At the ML-r²SCAN level, the (001) surface of HfZr9Ta2Ti3O31 in Pbca (from the bulk band edges) shows an ionisation energy of 7.60 eV. According to ML-HSE, the (010) facet of Na2CdSi2S6 in Cc (from the bulk band edges) has an ionisation energy of 6.73 eV. At the ML-HSE level, the (001) facet of KGe4As5 in Pmc21 (from the bulk band edges) shows an ionisation energy of 3.05 eV. At the ML-HSE level, the (110) facet of TlCu2O4 in I41/a (from the bulk band edges) shows an ionisation energy of 7.02 eV. At the ML-HSE level, the (100) surface of Sr2TiReO6 in Fm-3m (from the bulk band edges) shows an ionisation energy of 3.39 eV. According to ML-HSE, the (30-1) facet of SiO(SeO3) in P21 (from the bulk band edges) has an ionisation energy of 8.95 eV. At the ML-r²SCAN level, the (011) facet of Ba4La3F17 in P1 (from the bulk band edges) shows an ionisation energy of 7.94 eV. According to ML-HSE, the (001) facet of AgScTe2 in I-42d (from the bulk band edges) has an ionisation energy of 6.54 eV.